Machine-learning estimates (not simulated directly).

1. ZnAg2SiO4 in Pc, interstitial Cu (Cu_{i}): an ML model of the study of a defect (r2SCAN, against HSE06's band edges) (remark: further charges may be stable) defect formation energy at mid-gap under the most favorable growth conditions 1.6 eV
2. HgCdTeSe in R3m, F on Te's site, in the growth that favours it most: ML-r2SCAN+rVV10 with HSE06 band edges (remark: further charges may be stable) ΔHf (EF = E_VBM + Eg/2) 1.0 eV
3. VSr2N3 in Cmce, interstitial H (H_{i}), defect formation energy minimized over growth conditions: ML-r2SCAN with HSE06 band edges (remark: further charges may be stable) ΔHf (EF = E_VBM + Eg/2) 0.5 eV
4. GeTi7O16 in P3121, interstitial Cu (Cu_{i}): an ML model of the study of a defect (r2SCAN, against HSE06's band edges) (remark: further charges may be stable) defect formation energy at mid-gap under the most favorable growth conditions 0.1 eV
5. CaGeN2 in Pbca, Fe at the Ca position (FeCa): an ML model of the study of a defect (r2SCAN, against HSE06's band edges, with one trapped carrier's self-interaction removed) (remark: further charges may be stable) defect formation energy at mid-gap under the most favorable growth conditions 1.8 eV
6. Cu2BeSiSe4 in Pc, F on Se's site, in the growth that favours it most: ML-r2SCAN+rVV10 with HSE06 band edges (remark: further charges may be stable) ΔHf (EF = E_VBM + Eg/2) 2.3 eV
7. PdFe3V6O21 in P2/c, interstitial O (O_{i}), defect formation energy minimized over growth conditions: ML-r2SCAN with HSE06 band edges (remark: further charges may be stable) ΔHf (EF = E_VBM + Eg/2) 1.9 eV
8. Y2CaSClF7 in Pc, S on the F site (SF), defect formation energy minimized over growth conditions: ML-r2SCAN with HSE06 band edges (remark: further charges may be stable) ΔHf (EF = E_VBM + Eg/2) 1.9 eV
9. BiVO4 (BVO) in I41/a, Mo at the vanadium position (Mo_{V}), defect formation energy minimized over growth conditions: ML-r2SCAN with HSE06 band edges (remark: further charges may be stable) ΔHf (EF = E_VBM + Eg/2) -1.0 eV
10. Zn7MgSe8 in F-43m, Ru at the Mg position (RuMg), defect formation energy minimized over growth conditions: ML-r2SCAN with HSE06 band edges (remark: further charges may be stable) ΔHf (EF = E_VBM + Eg/2) 1.5 eV
11. MgSe (magnesium selenide) in F-43m, interstitial Mg (Mg_{i}), defect formation energy minimized over growth conditions: ML-r2SCAN+rVV10 with HSE06 band edges (remark: further charges may be stable) ΔHf (EF = E_VBM + Eg/2) 0.3 eV
12. ZnHgSe2 in Pna21, Se on the Zn site (SeZn), defect formation energy minimized over growth conditions: ML-r2SCAN+rVV10 with HSE06 band edges (remark: further charges may be stable) ΔHf (EF = E_VBM + Eg/2) 1.4 eV
13. CdSnN2 in Pna21, Er on Cd's site: an ML model of the study of a defect (r2SCAN, against HSE06's band edges) (remark: further charges may be stable) defect formation energy at mid-gap under the most favorable growth conditions -0.3 eV
14. CdTe (cadmium telluride) in P63mc, F at the Te position (FTe): an ML model of the study of a defect (r2SCAN+rVV10, against HSE06's band edges) (remark: further charges may be stable) defect formation energy at mid-gap under the most favorable growth conditions 1.4 eV
15. β-Mo2NdRbO8, Ta at the Mo position (TaMo), defect formation energy minimized over growth conditions: ML-r2SCAN with HSE06 band edges (remark: further charges may be stable) ΔHf (EF = E_VBM + Eg/2) 1.6 eV
16. ThPa2O7 in R-3m, O vacancy, in the growth that favours it most: ML-r2SCAN with HSE06 band edges (remark: further charges may be stable) ΔHf (EF = E_VBM + Eg/2) -1.7 eV
17. Be2TeSe in P3m1, Be monovacancy (VBe), defect formation energy minimized over growth conditions: ML-r2SCAN+rVV10 with HSE06 band edges (remark: further charges may be stable) ΔHf (EF = E_VBM + Eg/2) 0.3 eV
18. Al5TeAs3S3 in P2/c, S monovacancy (VS), defect formation energy minimized over growth conditions: ML-r2SCAN with HSE06 band edges (remark: further charges may be stable) ΔHf (EF = E_VBM + Eg/2) 2.0 eV
19. TeSe5 in C2, Te on the Se site (TeSe), defect formation energy minimized over growth conditions: ML-r2SCAN+rVV10 with HSE06 band edges (remark: further charges may be stable) ΔHf (EF = E_VBM + Eg/2) 0.2 eV
20. Ga2AgSbS2 in I-4m2, Si at the Ga position (SiGa), defect formation energy minimized over growth conditions: ML-r2SCAN+rVV10 with HSE06 band edges (remark: further charges may be stable) ΔHf (EF = E_VBM + Eg/2) 0.6 eV
21. SbS2 in C2/m, Zr at the Sb position (ZrSb): an ML model of the study of a defect (r2SCAN+rVV10, against HSE06's band edges) (remark: further charges may be stable) defect formation energy at mid-gap under the most favorable growth conditions 1.5 eV
22. La3PO3 in C2/m, F at the O position (FO), defect formation energy minimized over growth conditions: ML-r2SCAN with HSE06 band edges (remark: further charges may be stable) ΔHf (EF = E_VBM + Eg/2) 0.2 eV
23. Cu3PSe4 (copper selenophosphate) in I-42m, Br at the Se position (BrSe), defect formation energy minimized over growth conditions: ML-r2SCAN with HSE06 band edges (remark: further charges may be stable) ΔHf (EF = E_VBM + Eg/2) 1.4 eV
24. TiGa4O8 in C2/m, interstitial Ti (Ti_{i}), defect formation energy minimized over growth conditions: ML-r2SCAN with HSE06 band edges (remark: further charges may be stable) ΔHf (EF = E_VBM + Eg/2) -1.9 eV
25. Bi4Au3Y3 in I-43d, Gd at the Y position (GdY), defect formation energy minimized over growth conditions: ML-r2SCAN+rVV10 with HSE06 band edges (remark: further charges may be stable) ΔHf (EF = E_VBM + Eg/2) -0.1 eV
26. Mg6GeO8 in Fm-3m, Mg vacancy, in the growth that favours it most: ML-r2SCAN with HSE06 band edges (remark: further charges may be stable) ΔHf (EF = E_VBM + Eg/2) 1.6 eV
27. zircon-type ZrSiO4, interstitial S (S_{i}): an ML model of the study of a defect (r2SCAN, against HSE06's band edges) (remark: further charges may be stable) defect formation energy at mid-gap under the most favorable growth conditions 6.2 eV
28. Ba2Si3O8 (dibarium trisilicate) in C2/m, N at the O position (NO), defect formation energy minimized over growth conditions: ML-r2SCAN with HSE06 band edges (remark: further charges may be stable) ΔHf (EF = E_VBM + Eg/2) 1.4 eV
29. In2TeSe4 in I4/m, Br on Te's site: an ML model of the study of a defect (r2SCAN+rVV10, against HSE06's band edges) (remark: further charges may be stable) defect formation energy at mid-gap under the most favorable growth conditions 0.9 eV
30. Y2CdSi3O10 in P-1, O monovacancy (VO), defect formation energy minimized over growth conditions: ML-r2SCAN with HSE06 band edges (remark: further charges may be stable) ΔHf (EF = E_VBM + Eg/2) 1.9 eV
31. Ga4CdP4S in R3m, Na at the Cd position (NaCd), defect formation energy minimized over growth conditions: ML-r2SCAN with HSE06 band edges (remark: further charges may be stable) ΔHf (EF = E_VBM + Eg/2) 0.5 eV
32. AgVO3 in R-3, V vacancy, in the growth that favours it most: ML-r2SCAN with HSE06 band edges (remark: further charges may be stable) ΔHf (EF = E_VBM + Eg/2) 4.2 eV